Estimates, from a fitted model

Columns: ML-estimated band gap [eV]; ML-estimated elastic modulus [GPa]; ML-estimated bulk modulus [GPa]; ML-estimated volume per atom [Å³]; ML-estimated Debye temperature [K]
Al0.99Cd0.03Sb0.97Te0.01 1.68 72 56 29.0 280
CF2 8.37 8.3 5.4 13.87 170
KVS3 1.28 23.6 19 24.1 210
Na8Be5Sc6Se18 2.06 59 43 21.8 260
InNb4O8 (F-43m) 0.38 186 160 12.87 440
H5C3.68Cr0.32IN2O 2.34 16.8 11 13.25 220
La3InCuSe7 1.82 67 53 26.1 220
Ag0.95Li0.05Br 2.62 22.7 37 24.6 140